Rough figures, taken from calculations and perturbed at random.

For substitutional Pb on Ge or Si sites at the Ge/Si₀.₂₅Ge₀.₇₅(001) interface (1.59×10¹⁴ cm⁻²) (remark: the alloy is an ordered stand-in), the approximate HSE06 hybrid DFT shift of ΔEv and ΔEc (Ge − Si₀.₂₅Ge₀.₇₅) is about 0.01 eV.
The approximate r2SCAN meta-GGA prediction for the pairing energy (F_{O}′ + N_{O}′ → (F_{O}–N_{O})′′, positive = bound) of F on O's site next to N on O's site in cubic Sc2O3 (Ia-3) is -0.8 eV.
If you need the ΦBn shift for P for Si in plane 2 (site 2, with 1 Ti and 4 Si as neighbours) at a contact of amorphous Ti0.50Si0.50 on Si, sample 7, approximate r2SCAN (Ansatz, unrelaxed, k points: 4) gives -0.19 eV.
For the E(Ga site, 1st atomic layer of GaN) − E(main interface site) for B substituting for Al or Ga at the AlN/GaN(0001) interface (2.85×10¹⁴ cm⁻²), the approximate HSE06 hybrid DFT value is -0.04 eV.
The approximate r2SCAN meta-GGA number for the vacancy formation energy of Ti migration by the vacancy mechanism in Rh (Fm-3m, fcc, on Rh's site, paired with a vacancy of Rh) is 1.96 eV.
For the E(2+/+) - E_VBM of Hf on In's site next to interstitial O in bixbyite In2O3 (Ia-3), approximate PBE0 yields about 1.0 eV.
In the approximate r2SCAN (VASP, relaxed) description of sample 4 of Si₀.₅Ge₀.₅ contacted by amorphous Ti₀.₃₃(Si,Ge)0.67 with the Si atom at site 1 of plane 4 (adjacent to 1 Ge and 3 Si) replaced by S, the segregation energy ΔE_seg vs. bulk is about -0.28 eV.
For a system consisting of substitutional As paired with substitutional As in diamond-cubic Ge, the approximate HSE06 hybrid DFT pairing energy (As_{Ge}• + As_{Ge}• + e⁻ → (As_{Ge}–As_{Ge})•, positive = bound) is about -0.31 eV.
At the approximate r2SCAN meta-GGA level, the interfacial segregation energy relative to bulk GaAs for Be substituting for Al or Ga at the Al₀.₂₅Ga₀.₇₅As/GaAs(001) interface (0.78×10¹⁴ cm⁻²) is 0.01 eV.
